A fitted model's guesses.

crystal, space group, case, method, remark, result
GaInNa2Se4, "P-3m1, no. 164", "Va_Se defect, growth conditions most conducive to defect formation", ML-r²SCAN with HSE06 band edges, further charges may be stable, defect formation energy at mid-gap 0.25 eV
ZrNiGe4Te3Ru3, P3221, "Zr vacancy, in the growth that favours it most", ML-r²SCAN with HSE06 band edges, further charges may be stable, defect formation energy at mid-gap 1.49 eV
NdRb3Sb2, "I-42d, no. 122", "Nd_i defect, growth conditions most conducive to defect formation", ML-r²SCAN with HSE06 band edges, further charges may be stable, defect formation energy at mid-gap 1.42 eV
AlIn3As4, "P-43m, no. 215", "Pm_In defect, growth conditions most conducive to defect formation", ML-r²SCAN+rVV10 with HSE06 band edges, further charges may be stable, defect formation energy at mid-gap 2.01 eV
ScBiTe3, "Pnma, no. 62", "Te_Sc defect, growth conditions most conducive to defect formation", ML-r²SCAN+rVV10 with HSE06 band edges, further charges may be stable, defect formation energy at mid-gap 1.21 eV
HgTeS3, "P-1, no. 2", "Va_Hg defect, growth conditions most conducive to defect formation", ML-r²SCAN+rVV10 with HSE06 band edges, further charges may be stable, defect formation energy at mid-gap 0.72 eV
rubidium disulfide (Rb2S2), "P-62m, no. 189", "F_S defect, growth conditions most conducive to defect formation", ML-r²SCAN+rVV10 with HSE06 band edges, further charges may be stable, defect formation energy at mid-gap 0.86 eV
chalcopyrite magnesium germanium phosphide, -, "Al_i defect, growth conditions most conducive to defect formation", ML-r²SCAN with HSE06 band edges, further charges may be stable, defect formation energy at mid-gap 3.49 eV
ZnMgSeS, "P3m1, no. 156", Al_Mg defect, "an ML model of the study of a defect (r²SCAN, against HSE06's band edges, with one trapped carrier's self-interaction removed)", further charges may be stable, "formation energy of the defect with the Fermi level at mid-gap, under growth conditions that favour it -0.62 eV"
C7H14ClNO6, "P-1, no. 2", "Cl_i defect, growth conditions most conducive to defect formation", ML-r²SCAN with HSE06 band edges, further charges may be stable, defect formation energy at mid-gap 1.98 eV
ZnCdSi2P4, "I-4, no. 82", "Li_Cd defect, growth conditions most conducive to defect formation", ML-r²SCAN with HSE06 band edges, further charges may be stable, defect formation energy at mid-gap 0.25 eV
Al2BeS4, "Fd-3m, no. 227", "Va_Al defect, growth conditions most conducive to defect formation", ML-r²SCAN+rVV10 with HSE06 band edges, further charges may be stable, defect formation energy at mid-gap 2.65 eV
ZrZnBi2O6, "R3, no. 146", "Al_Zr defect, growth conditions most conducive to defect formation", ML-r²SCAN with HSE06 band edges, further charges may be stable, defect formation energy at mid-gap -0.02 eV
Lu2Ti2O7, Fddd, "Ti vacancy, in the growth that favours it most", ML-r²SCAN with HSE06 band edges, further charges may be stable, defect formation energy at mid-gap 4.96 eV
PtSi3P2, "P1, no. 1", "C_P defect, growth conditions most conducive to defect formation", ML-r²SCAN with HSE06 band edges, further charges may be stable, defect formation energy at mid-gap 1.72 eV
Sb8Se9S3, "P-1, no. 2", N_i defect, "an ML model of the study of a defect (r²SCAN+rVV10, against HSE06's band edges)", further charges may be stable, "formation energy of the defect with the Fermi level at mid-gap, under growth conditions that favour it 2.76 eV"
Sc2CoSrS6, "C2/m, no. 12", Li_i defect, "an ML model of the study of a defect (r²SCAN, against HSE06's band edges)", further charges may be stable, "formation energy of the defect with the Fermi level at mid-gap, under growth conditions that favour it 0.09 eV"
PdSe, P42/mbc, "F on Se's site, in the growth that favours it most", ML-r²SCAN with HSE06 band edges, further charges may be stable, defect formation energy at mid-gap 0.44 eV
AlBe2CuTe4, "Pmn21, no. 31", B_i defect, "an ML model of the study of a defect (r²SCAN+rVV10, against HSE06's band edges)", further charges may be stable, "formation energy of the defect with the Fermi level at mid-gap, under growth conditions that favour it 3.40 eV"
barium zinc niobate (Ba3ZnNb2O9), "P-3m1, no. 164", "H_i defect, growth conditions most conducive to defect formation", ML-r²SCAN with HSE06 band edges, further charges may be stable, defect formation energy at mid-gap 0.40 eV
zinc oxide (ZnO), "P63mc, no. 186", H_i defect, "an ML model of the study of a defect (r²SCAN, against HSE06's band edges)", further charges may be stable, "formation energy of the defect with the Fermi level at mid-gap, under growth conditions that favour it 0.61 eV"
BiAlO3, C2/c, "Al on Bi's site, in the growth that favours it most", ML-r²SCAN with HSE06 band edges, further charges may be stable, defect formation energy at mid-gap 2.38 eV
NiSi64, "R-3m, no. 166", Zn_Ni defect, "an ML model of the study of a defect (r²SCAN, against HSE06's band edges)", further charges may be stable, "formation energy of the defect with the Fermi level at mid-gap, under growth conditions that favour it 0.51 eV"
Ba2SeS, "P-4m2, no. 115", "S_Se defect, growth conditions most conducive to defect formation", ML-r²SCAN+rVV10 with HSE06 band edges, further charges may be stable, defect formation energy at mid-gap 0.02 eV